Surrogate-model predictions

formula, symmetry, system, method, remark, result
wurtzite AlN, -, substitutional Ga on the N sublattice next to K replacing an Al atom, ML-predicted HSE06, shallow levels aren't counted, transition level above valence band (+3/+2) 1.36 eV
low quartz (SiO2), -, Na_i-O_i complex, estimated HSE06, shallow levels aren't counted, 0/-1 thermodynamic level (from VBM) 3.26 eV
cubic Y2O3, Ia-3, nearest-neighbor pair of interstitial lithium and the yttrium vacancy, estimated HSE06, shallow levels aren't counted, transition level above valence band (+1/-2) 1.42 eV
4H-SiC, -, P_Si-V_C pair, ML-estimated HSE06, shallow levels aren't counted, (+3/+2) level measured from the valence band maximum 0.67 eV
polar orthorhombic HfO2, -, Te on O's site next to interstitial Na, ML-predicted HSE06, shallow levels aren't counted, transition level above valence band (-1/-3) 5.76 eV
zinc-blende InP, F-43m, Cd-on-In substitution directly beside one Ni atom in an interstitial position, ML-estimated HSE06, shallow levels aren't counted, "+1/0 level, VBM-referenced 0.61 eV"
C-type Sc2O3, -, Ni on Sc's site next to interstitial F, ML-predicted HSE06, shallow levels aren't counted, ε(+2/+1) above the valence band maximum 0.1 eV
rhombohedral LaAlO3, -, substitutional Ca on the La sublattice next to a Ge_La substitution, surrogate HSE06, shallow levels aren't counted, transition level above valence band (-2/-4) 5.08 eV
quartz-type GeO2, -, Zn_Ge-C_i complex, ML-predicted HSE06, shallow levels aren't counted, transition level above valence band (-1/-2) 5.27 eV
"zircon, ZrSiO4", -, Re on Si's site next to a vacancy of Zr, surrogate HSE06, shallow levels aren't counted, thermodynamic charge transition level (-2/-3) from the valence band 4.13 eV
sphalerite-type CdTe, -, first-neighbour pair formed by one Ag atom in place of a host Cd atom and a single S atom replacing Te, ML-estimated HSE06, shallow levels aren't counted, "0/-1 level, VBM-referenced 0.15 eV"
rutile SnO2, P42/mnm, Te_O-Cu_i complex, ML-predicted HSE06, shallow levels aren't counted, location of ε(+2/+1) above the valence band edge 1.55 eV
cubic In2O3, -, Hf substituting for In directly beside one P atom in place of a host O atom, ML-predicted HSE06, shallow levels aren't counted, transition level above valence band (+6/+4) 1.17 eV
diamond (C), -, P_C-Ni_i pair, ML-predicted HSE06, shallow levels aren't counted, ε(+2/+1) referenced to the valence band edge 0.81 eV
α-Al2O3, -, Si_Al substitution next to a copper interstitial, surrogate HSE06, shallow levels aren't counted, thermodynamic charge transition level (0/-2) from the valence band 7.22 eV
wurtzite ZnO, P63mc, silver in place of one zinc atom next to a missing zinc atom, ML-HSE06, shallow levels aren't counted, energy of the -2/-3 transition above the valence band top 2.46 eV